Surrogate-model predictions

Calculations on Mg on Si's site next to interstitial Na in HfSiO4 (I41/amd) with ML-HSE06 yield an E$_{bind}$ (neutral pair from neutral constituents, positive = bound) of 6.3 eV.

With surrogate HSE06, we obtain for the As–Ni complex ($\mathrm{As_{O}}$–$\mathrm{Ni_{i}}$) in cubic Y$_2$O$_3$ an E$_{bind}$ (($\mathrm{As_{O}}$-$\mathrm{Ni_{i}}$) (q = +1) from $\mathrm{As_{O}}$ (q = 0) + $\mathrm{Ni_{i}}$ (q = +1), positive = bound) of 0.95 eV.

Calculations on the Mg–F complex ($\mathrm{Mg_{Ge}}$–$\mathrm{F_{i}}$) in zinc-blende Si$_{0.5}$Ge$_{0.5}$ (#216) (alloy in an ordered configuration) with surrogate HSE06 yield an E$_{bind}$ (E$_F$ at the VBM, positive = bound) of 1.58 eV.

With estimated HSE06, we obtain for the Nb–vacancy complex (NbLa–VLa) in hexagonal La$_2$O$_3$ an E$_{bind}$ (($\mathrm{Nb_{La}}$-$\mathrm{V_{La}}$) (q = +1) from $\mathrm{Nb_{La}}$ (q = +2) + $\mathrm{V_{La}}$ (q = -1), positive = bound) of 0.94 eV.

Calculations on the N–Na complex ($\mathrm{N_{O}}$–$\mathrm{Na_{i}}$) in alpha-quartz GeO$_2$ (#152) with ML-predicted HSE06 yield an E$_{bind}$ (($\mathrm{N_{O}}$-$\mathrm{Na_{i}}$) (q = 0) from $\mathrm{N_{O}}$ (q = -1) + $\mathrm{Na_{i}}$ (q = +1), positive = bound) of 1.19 eV.

With ML-HSE06, we obtain for Zn on Al's site next to interstitial O in wurtzite AlN (P63mc) an E$_{bind}$ (E$_F$ at the CBM, positive = bound) of -0.91 eV.

With surrogate HSE06, we obtain for the C–Co complex ($\mathrm{C_{Si}}$–$\mathrm{Co_{i}}$) in Si an E$_{bind}$ (E$_F$ at the CBM, positive = bound) of 0.08 eV.

With ML-predicted HSE06, we obtain for Te on O's site next to interstitial H in ZrSiO4 (I41/amd) an E$_{bind}$ (($\mathrm{Te_{O}}$-$\mathrm{H_{i}}$) (q = +5) from $\mathrm{Te_{O}}$ (q = +4) + $\mathrm{H_{i}}$ (q = +1), positive = bound) of -0.79 eV.

With ML-predicted HSE06, we obtain for the Zn–O complex ($\mathrm{Zn_{Ga}}$–$\mathrm{O_{i}}$) in β-Ga$_2$O$_3$ (#12) an E$_{bind}$ (($\mathrm{Zn_{Ga}}$-$\mathrm{O_{i}}$) (q = 0) from $\mathrm{Zn_{Ga}}$ (q = -1) + $\mathrm{O_{i}}$ (q = +1), positive = bound) of 0.82 eV.

With surrogate HSE06, we obtain for the Al–Ge complex ($\mathrm{Al_{Ge}}$–$\mathrm{Ge_{i}}$) in Ge an E$_{bind}$ (neutral pair from neutral constituents, positive = bound) of 1.39 eV.

With ML-HSE06, we obtain for the F–Se complex (FN–SeN) in gallium nitride (GaN) an E$_{bind}$ (neutral pair from neutral constituents, positive = bound) of 0.71 eV.

With ML-estimated HSE06, we obtain for the vacancy–F complex ($\mathrm{V_{Mg}}$–$\mathrm{F_{i}}$) in magnesium oxide (MgO) an E$_{bind}$ (($\mathrm{V_{Mg}}$-$\mathrm{F_{i}}$) (q = -3) from $\mathrm{V_{Mg}}$ (q = -2) + $\mathrm{F_{i}}$ (q = -1), positive = bound) of -0.46 eV.

Calculations on the vacancy–Na complex ($\mathrm{V_{C}}$–$\mathrm{Na_{i}}$) in 4H-SiC with ML-estimated HSE06 yield an E$_{bind}$ (($\mathrm{V_{C}}$-$\mathrm{Na_{i}}$) (q = +2) from $\mathrm{V_{C}}$ (q = +1) + $\mathrm{Na_{i}}$ (q = +1), positive = bound) of 0.48 eV.

With ML-estimated HSE06, we obtain for the Sr–Ta complex (SrZr–TaZr) in monoclinic ZrO$_2$ (#14) an E$_{bind}$ (($\mathrm{Sr_{Zr}}$-$\mathrm{Ta_{Zr}}$) (q = -2) from $\mathrm{Sr_{Zr}}$ (q = -2) + $\mathrm{Ta_{Zr}}$ (q = 0), positive = bound) of 0.13 eV.

Calculations on the N–K complex ($\mathrm{N_{O}}$–$\mathrm{K_{i}}$) in ferroelectric orthorhombic HfO$_2$ with ML-predicted HSE06 yield an E$_{bind}$ (Fermi level at the host's own trapped hole's level, positive = bound) of -0.68 eV.

With ML-HSE06, we obtain for the Hf–Si complex (HfGa–SiSb) in gallium antimonide (GaSb) an E$_{bind}$ (($\mathrm{Hf_{Ga}}$-$\mathrm{Si_{Sb}}$) (q = 0) from $\mathrm{Hf_{Ga}}$ (q = +1) + $\mathrm{Si_{Sb}}$ (q = -1), positive = bound) of 0.37 eV.

With estimated HSE06, we obtain for the C–Na complex ($\mathrm{C_{Al}}$–$\mathrm{Na_{i}}$) in α-Al$_2$O$_3$ an E$_{bind}$ (E$_F$ at the CBM, positive = bound) of 4.17 eV.

With surrogate HSE06, we obtain for the In–O complex ($\mathrm{In_{Si}}$–$\mathrm{O_{i}}$) in beta-Si$_3$N$_4$ (#176) an E$_{bind}$ (neutral pair from neutral constituents, positive = bound) of 0.71 eV.

With ML-HSE06, we obtain for the Sc–H complex ($\mathrm{Sc_{Ga}}$–$\mathrm{H_{i}}$) in gallium phosphide (GaP) an E$_{bind}$ (($\mathrm{Sc_{Ga}}$-$\mathrm{H_{i}}$) (q = -1) from $\mathrm{Sc_{Ga}}$ (q = 0) + $\mathrm{H_{i}}$ (q = -1), positive = bound) of 0.4 eV.

Calculations on Ca on Hf's site next to a vacancy of O in HfZrO4 (Pc) (an ordered alloy) with surrogate HSE06 yield an E$_{bind}$ (($\mathrm{Ca_{Hf}}$-$\mathrm{V_{O}}$) (q = -2) from $\mathrm{Ca_{Hf}}$ (q = -2) + $\mathrm{V_{O}}$ (q = 0), positive = bound) of 0.09 eV.

Calculations on the Ga–Sn complex (GaAl–SnAl) in aluminum arsenide (AlAs) with surrogate HSE06 yield an E$_{bind}$ (neutral pair from neutral constituents, positive = bound) of 0.02 eV.

With ML-estimated HSE06, we obtain for Ga on O's site next to interstitial N in anatase TiO2 (I41/amd) an E$_{bind}$ (($\mathrm{Ga_{O}}$-$\mathrm{N_{i}}$) (q = +8) from $\mathrm{Ga_{O}}$ (q = +5) + $\mathrm{N_{i}}$ (q = +3), positive = bound) of -0.99 eV.

Calculations on the Nb–Zn complex ($\mathrm{Nb_{Zn}}$–$\mathrm{Zn_{i}}$) in zinc oxide (ZnO) with estimated HSE06 yield an E$_{bind}$ (($\mathrm{Nb_{Zn}}$-$\mathrm{Zn_{i}}$) (q = +3) from $\mathrm{Nb_{Zn}}$ (q = +1) + $\mathrm{Zn_{i}}$ (q = +2), positive = bound) of -0.7 eV.

With ML-predicted HSE06, we obtain for C on Be's site next to a vacancy of Be in wurtzite BeO (P63mc) an E$_{bind}$ (E$_F$ at the VBM, positive = bound) of -0.51 eV.

With ML-HSE06, we obtain for the C–Zr complex (CSi–ZrSi) in sinoite (Si$_2$N$_2$O) an E$_{bind}$ (E$_F$ at midgap, positive = bound) of 0.62 eV.

Calculations on the S–Co complex ($\mathrm{S_{O}}$–$\mathrm{Co_{i}}$) in indium gallium zinc oxide (InGaZnO$_4$) (#10) (alloy in an ordered configuration) with surrogate HSE06 yield an E$_{bind}$ (neutral pair from neutral constituents, positive = bound) of 0.09 eV.

Calculations on Mo on La's site next to P on O's site in rhombohedral LaAlO3 (R-3c) with ML-HSE06 yield an E$_{bind}$ (neutral pair from neutral constituents, positive = bound) of 2.4 eV.

With ML-HSE06, we obtain for the La–P complex (LaSn–PO) in cassiterite (SnO$_2$) an E$_{bind}$ (neutral pair from neutral constituents, positive = bound) of 1.99 eV.

With ML-predicted HSE06, we obtain for F on As's site next to Ni on Ga's site in zinc-blende GaAs (F-43m) an E$_{bind}$ (($\mathrm{F_{As}}$-$\mathrm{Ni_{Ga}}$) (q = +1) from $\mathrm{F_{As}}$ (q = +2) + $\mathrm{Ni_{Ga}}$ (q = -1), positive = bound) of 1.17 eV.

Calculations on the F–Na complex ($\mathrm{F_{O}}$–$\mathrm{Na_{i}}$) in alpha-quartz SiO$_2$ with ML-predicted HSE06 yield an E$_{bind}$ (E$_F$ at the CBM, positive = bound) of 0.1 eV.

With ML-predicted HSE06, we obtain for the I–Y complex (IO–YIn) in bixbyite In$_2$O$_3$ (#206) an E$_{bind}$ (neutral pair from neutral constituents, positive = bound) of 0.03 eV.

With surrogate HSE06, we obtain for the vacancy–Cu complex ($\mathrm{V_{O}}$–$\mathrm{Cu_{i}}$) in bixbyite Sc$_2$O$_3$ an E$_{bind}$ (($\mathrm{V_{O}}$-$\mathrm{Cu_{i}}$) (q = +2) from $\mathrm{V_{O}}$ (q = +1) + $\mathrm{Cu_{i}}$ (q = +1), positive = bound) of 0.36 eV.